According to ML-HSE06+SOC, the In0.0625Al0.875Ga0.0625P/AlAs0.5625P0.4375 interface on a (001) AlAs0.4375P0.5625 substrate (remark: this method failed a lab check) has a ΔE_v (In0.0625Al0.875Ga0.0625P relative to AlAs0.5625P0.4375) of -0.2 eV.
According to ML-HSE06+SOC, the Al0.875In0.125N/In0.3125Al0.4375Ga0.25N interface on a (10−10) ZnO substrate (remark: this method failed a lab check) has a ΔE_v (Al0.875In0.125N relative to In0.3125Al0.4375Ga0.25N) of -0.4 eV.
At the ML-HSE06+SOC level, the AlAs0.9375Sb0.0625/AlAs0.875P0.125 interface on a (001) InP substrate (remark: this method failed a lab check) shows a ΔE_v (AlAs0.9375Sb0.0625 relative to AlAs0.875P0.125) of 0.1 eV.
According to ML-HSE06+SOC, the In0.375Ga0.625As/Al0.125Ga0.875As0.5P0.5 interface on a (001) InAs0.4375P0.5625 substrate (remark: this method failed a lab check) has a ΔE_v (In0.375Ga0.625As relative to Al0.125Ga0.875As0.5P0.5) of 0.0 eV.
At the ML-HSE06+SOC level, the Si/Hg0.125Zn0.875S0.0625Se0.9375 interface on a (110) Si0.25Ge0.75 substrate (remark: this method failed a lab check) shows a ΔE_v (Si relative to Hg0.125Zn0.875S0.0625Se0.9375) of 0.6 eV.
At the ML-HSE06+SOC level, Zn0.625Cd0.375Se/In0.75Al0.25As0.75Sb0.25 on Al0.25Ga0.75Sb(110) (remark: this method failed a lab check) shows a ΔE_v (Zn0.625Cd0.375Se relative to In0.75Al0.25As0.75Sb0.25) of -0.9 eV.
According to ML-HSE06+SOC, In0.4375Al0.3125Ga0.25P/AlAs0.9375P0.0625 on GaAs(110) (remark: this method failed a lab check) has a ΔE_v (In0.4375Al0.3125Ga0.25P relative to AlAs0.9375P0.0625) of -0.1 eV.
According to ML-HSE06+SOC, the GaSb/GaAs0.75P0.25 interface on a (001) InAs substrate (remark: this method failed a lab check) has a ΔE_v (GaSb relative to GaAs0.75P0.25) of 0.3 eV.
At the ML-HSE06+SOC level, GaAs0.1875Sb0.8125/Al0.5625Ga0.4375As0.4375Sb0.5625 on GaSb(001) (remark: this method failed a lab check) shows a ΔE_v (GaAs0.1875Sb0.8125 relative to Al0.5625Ga0.4375As0.4375Sb0.5625) of 0.3 eV.
At the ML-HSE06+SOC level, the GaSb/In0.875Al0.125P interface on a (001) GaSb substrate (remark: this method failed a lab check) shows a ΔE_v (GaSb relative to In0.875Al0.125P) of 0.8 eV.
At the ML-HSE06+SOC level, the Si/Si0.8125Ge0.1875 interface on a (110) GaAs substrate (remark: this method failed a lab check) shows a ΔE_v (Si relative to Si0.8125Ge0.1875) of -0.1 eV.
According to ML-HSE06+SOC, the GaSb/Hg0.4375Mg0.5625Se interface on a (001) In0.25Ga0.75As substrate (remark: this method failed a lab check) has a ΔE_v (GaSb relative to Hg0.4375Mg0.5625Se) of 1.7 eV.
According to ML-HSE06+SOC, the AlP0.875Sb0.125/In0.5Al0.5As0.75P0.25 interface on a (001) InP substrate (remark: this method failed a lab check) has a ΔE_v (AlP0.875Sb0.125 relative to In0.5Al0.5As0.75P0.25) of 0.0 eV.
At the ML-HSE06+SOC level, the InAs0.5625P0.4375/In0.1875Al0.8125As0.625P0.375 interface on a (110) In0.5Ga0.5As substrate (remark: this method failed a lab check) shows a ΔE_v (InAs0.5625P0.4375 relative to In0.1875Al0.8125As0.625P0.375) of 0.4 eV.
At the ML-HSE06+SOC level, the In0.125Al0.875Sb/Al0.75Ga0.25Sb interface on a (001) Zn0.125Cd0.875Se substrate (remark: this method failed a lab check) shows a ΔE_v (In0.125Al0.875Sb relative to Al0.75Ga0.25Sb) of 0.0 eV.
According to ML-HSE06+SOC, InAs/In0.875Ga0.125As0.6875P0.3125 on InP(001) (remark: this method failed a lab check) has a ΔE_v (InAs relative to In0.875Ga0.125As0.6875P0.3125) of 0.2 eV.